Surrogate-model predictions

When a BaSiF6(11-20)/Ge2ON2(100) junction is calculated with estimated r2SCAN+rVV10, the work of separation is 0.77 J m⁻².

When a NdCd(110)/TiGa3(112) junction is calculated with estimated r2SCAN+rVV10, the work of separation is 2.25 J m⁻².

When a TiGa3(101)/Zr(10-11) junction is calculated with estimated r2SCAN+rVV10, the work of separation is 3.35 J m⁻².

When a BaS(100)/Bi12GeO20(100) junction is calculated with estimated r2SCAN+rVV10, the work of separation is 0.77 J m⁻².

When a bcc W(100)/Hf2Ge(101) junction is calculated with estimated r2SCAN+rVV10, the work of separation is 5.01 J m⁻².

We ran estimated r2SCAN+rVV10 on a Ta2Si(211)/Si(111) junction (remark: this method failed a lab check: work of separation) and found that its work of separation is 3.25 J m⁻².

We ran estimated r2SCAN+rVV10 on Ti(0001) on V-ended SrVO3(001) (remark: this method has passed no lab check, and failed one on pairs that react) and found that its work of separation is 3.99 J m⁻².

When an Ir(100)/TaN(11-20) (P-62m) junction is calculated with estimated r2SCAN+rVV10, the work of separation is 3.31 J m⁻².

When a Ni(100)/Cr(100) junction is calculated with estimated r2SCAN+rVV10, the work of separation is 4.11 J m⁻².

When a W5Si3(101)/Zr(0001) junction is calculated with estimated r2SCAN+rVV10, the work of separation is 4.35 J m⁻².

We ran estimated r2SCAN+rVV10 on a BaMg2As2(0001)/B6O(10-11) junction and found that its work of separation is 1.85 J m⁻².

We ran estimated r2SCAN+rVV10 on a V3B4(001)/NbO(100) junction and found that its work of separation is 6.77 J m⁻².

When P213 RhSi(111) on P-3m1 SnSe2(0001) is calculated with estimated r2SCAN+rVV10 (remark: this method failed a lab check: work of separation), the work of separation is 1.6 J m⁻².

We ran estimated r2SCAN+rVV10 on a PtSn(10-11)/bcc W(100) junction and found that its work of separation is 4.35 J m⁻².

When a MgAu(110)/YGe(001) junction is calculated with estimated r2SCAN+rVV10, the work of separation is 1.62 J m⁻².

We ran estimated r2SCAN+rVV10 on a Nb3B4(001)/HfSe3(001) junction (remark: this method failed a lab check: work of separation) and found that its work of separation is 2.73 J m⁻².

We ran estimated r2SCAN+rVV10 on a TaC(100)/Hf3Te2(001) junction and found that its work of separation is 0.7 J m⁻².

When a GaP(110)/YNiSb(110) junction is calculated with estimated r2SCAN+rVV10, the work of separation is 1.48 J m⁻².

When Cd(0001) on Al-ended Ti2AlC(0001) is calculated with estimated r2SCAN+rVV10 (remark: this method has passed no lab check, and failed one on pairs that react), the work of separation is 1.39 J m⁻².

We ran estimated r2SCAN+rVV10 on TiAl(101) on NaF(110) (remark: this method failed a lab check: a work of adhesion's change between two substrates) and found that its work of separation is 0.77 J m⁻².

When a TiAlN2(001) [rock salt (100)]/Co2FeSi(100) junction is calculated with estimated r2SCAN+rVV10, the work of separation is 4.67 J m⁻².

We ran estimated r2SCAN+rVV10 on a Fe(110)/CoB(001) junction and found that its work of separation is 4.5 J m⁻².

We ran estimated r2SCAN+rVV10 on a NdPt2(100)/cubic ZnS(100) junction (remark: this method failed a lab check: work of separation) and found that its work of separation is 2.37 J m⁻².

When a hexagonal La(0001)/hexagonal C(0001) junction is calculated with estimated r2SCAN+rVV10, the work of separation is 0.91 J m⁻².